Within ML-r²SCAN, the (110) face of ZrCu2F8 [I222] (from the bulk band edges) is found to have an ionisation energy of 8.71 eV.
The (11-20) face of Tl6SeO6 [R-3] (from the bulk band edges) was studied in ML-r²SCAN, where its ionisation energy equals 4.84 eV.
The (100) face of AlPS [Pnma] (from the bulk band edges) was studied in ML-r²SCAN, where its ionisation energy equals 5.57 eV.
The (010) face of In2Ba3P4 [Pnnm] (from the bulk band edges) was studied in ML-r²SCAN+rVV10, where its ionisation energy equals 2.62 eV.
Within ML-r²SCAN+rVV10, the (100) face of VNa3Se4 [Pnma] (from the bulk band edges) is found to have an ionisation energy of 5.16 eV.
Within ML-r²SCAN, the (111) face of BiInCa2O6 [Fm-3m] (from the bulk band edges) is found to have an ionisation energy of 5.52 eV.
The (210) surface of FeSe [P213] (from the bulk band edges) was studied in ML-r²SCAN, where its ionisation energy equals 5.35 eV.
Within ML-HSE, the (20-1) face of CdBeO2 [C2/m] (from the bulk band edges) is found to have an ionisation energy of 6.71 eV.
The (0001) surface of Ba3AsPO8 [R-3m] (from the bulk band edges) was studied in ML-HSE, where its ionisation energy equals 5.07 eV.
The (102) face of Zn2Hg2BaS5 [P2221] (from the bulk band edges) was studied in ML-HSE, where its ionisation energy equals 5.91 eV.
Within ML-HSE, the (101) face of Mg3Y4S9 [I41/amd] (from the bulk band edges) is found to have an ionisation energy of 6.26 eV.
Within ML-r²SCAN, the (0001) face of RbScC2O6 [R-3] (from the bulk band edges) is found to have an ionisation energy of 4.76 eV.
The (001) face of AgYBaSe2S [Cmcm] (from the bulk band edges) was studied in ML-HSE, where its ionisation energy equals 4.91 eV.
The (010) surface of ZrW2O8 [Pmn21] (from the bulk band edges) was studied in ML-r²SCAN, where its ionisation energy equals 9.65 eV.
Within ML-r²SCAN, the (0001) surface of Ga2O3 [R-3c] (from the bulk band edges) is found to have an ionisation energy of 7.06 eV.
The (100) face of Ta2MnNa2O7 [P-1] (from the bulk band edges) was studied in ML-r²SCAN+U, where its ionisation energy equals 3.62 eV.
The (10-10) surface of La3WO6(ErO3) [P63] (from the bulk band edges) was studied in ML-HSE (remark: 4f levels left out), where its ionisation energy equals 7.04 eV.
Within ML-r²SCAN+rVV10, the (01-12) face of CeTlTe2 [R-3m] (from the bulk band edges) is found to have an ionisation energy of 4.41 eV.
Within ML-HSE, the (331) face of Rb2SeCl6 [Fm-3m] (from the bulk band edges) is found to have an ionisation energy of 7.17 eV.
The (100) face of Y2SiO7Ru [P-1] (from the bulk band edges) was studied in ML-HSE, where its ionisation energy equals 6.10 eV.
Within ML-HSE, the (10-17) face of CeNaS2 [R-3m] (from the bulk band edges) is found to have an ionisation energy of 4.50 eV.
Within ML-r²SCAN, the (112) face of AlNaSi2O6 [C2/c] (from the bulk band edges) is found to have an ionisation energy of 8.09 eV.
The (001) face of PaBi2Rb2S6 [C2/m] (from the bulk band edges) was studied in ML-HSE, where its ionisation energy equals 2.61 eV.
The (10-2) face of VNbO5 [P21/m] (from the bulk band edges) was studied in ML-HSE, where its ionisation energy equals 9.88 eV.